Neural-network predictions

With ML-PBEsol+U, we obtain for CuTa2O6 in Pbcn an electronic permittivity of 5.77.
With ML-r2SCAN with HSE06 band edges, we obtain for the ZrAs/AlGaN$_{2}$(000$\bar{1}$) interface (remark: this method failed a lab check) an electron barrier of 1.25 eV.
Calculations on a-ZnO-In$_{2}$O$_{3}$-GeO$_{2}$ (molar ratio 66.7:25.8:7.5) with ML-r2SCAN+rVV10 (remark: a learned potential made the glass) yield a formation energy of -1.66 eV/atom.
With ML-r²SCAN, we obtain for a-Si$_{0.42}$Al$_{0.33}$Zr$_{0.25}$O$_{0.79}$N$_{0.7}$ (remark: a learned potential made the glass) a static dielectric constant of 12.2.
With ML-r²SCAN, we obtain for a (101)-oriented SrIr$_{3}$ surface in Pnma an adsorption energy of F by r2SCAN of -1.91 eV.
With ML-r²SCAN, we obtain for Mg3Ir8B6 in Fmmm a shear modulus of 102 GPa.
With ML-RPBE, we obtain for a (10$\bar{1}$)-oriented PbRh$_{3}$O$_{8}$ surface in P2$_{1}$/m an adsorption energy of H by RPBE of -1.75 eV.
With ML-r2SCAN+rVV10, we obtain for the TaB(010)/Hf$_{2}$Ge(112) interface (remark: this method failed a lab check) a work of separation of 4.77 J/m².
Calculations on orthorhombic perovskite HoGaO$_{3}$ with ML-r2SCAN+rVV10, without spin-orbit coupling, averaged at 300 K, over all directions yield a mean hole mass of 3.01 mₑ.
Calculations on Tl(0001) on LaAlO3(11−20) (rhombohedral perovskite structure) with ML-r2SCAN+rVV10 (remark: this method failed a lab check) yield a work of separation of 0.54 J/m².
With ML-r²SCAN, we obtain for Cs2In2As3 in C2/m (remark: without LO-TO splitting) a highest zone-center phonon frequency of 237 cm-1.
With ML-r2SCAN+rVV10, we obtain for amorphous Nb49Al36Hf15 oxide (remark: a learned potential made the glass) a density of 4.87 g/cm³.